Surrogate-model predictions

* gold (100) covered by gallium (001): ML-predicted r2SCAN+rVV10 work of separation 1.97 J/m²
* Li2PdO2 (001) covered by hafnium carbide (100): ML-predicted r2SCAN+rVV10 (remark: this method failed a lab check: work of separation) work of separation 1.2 J/m²
* vanadium pentoxide (001) covered by zinc (10-10): ML-predicted r2SCAN+rVV10 (remark: this method failed a lab check: work of separation) work of separation 0.97 J/m²
* Fm-3m Ag(100) on Fd-3m YIr2(110): ML-predicted r2SCAN+rVV10 work of separation 2.58 J/m²
* Fm-3m Al(110) on P2/c LuTaO4(010): ML-predicted r2SCAN+rVV10 (remark: this method failed a lab check: work of separation) work of separation 0.8 J/m²
* magnesium metavanadate (001) covered by Cu2CdSnTe4 (101): ML-predicted r2SCAN+rVV10 work of separation 0.25 J/m²
* Pm-3m ScPt(111) on Pnnm FeP2(101): ML-predicted r2SCAN+rVV10 (remark: this method failed a lab check: work of separation) work of separation 2.78 J/m²
* scandium niobate (010) covered by TiGa3 (101): ML-predicted r2SCAN+rVV10 (remark: this method failed a lab check: work of separation) work of separation 1.03 J/m²
* titanium (10-11) covered by ZrW2 (110): ML-predicted r2SCAN+rVV10 work of separation 5.04 J/m²
* HgIn (01-12) covered by rhodium (111): ML-predicted r2SCAN+rVV10 work of separation 3.04 J/m²
* orthorhombic cesium lead bromide (010) covered by yttrium fluorosulfide (10-10): ML-predicted r2SCAN+rVV10 work of separation 0.44 J/m²
* CaPtO3 (010) covered by Ti5Al2C3 (0001): ML-predicted r2SCAN+rVV10 (remark: this method failed a lab check: work of separation) work of separation 5.81 J/m²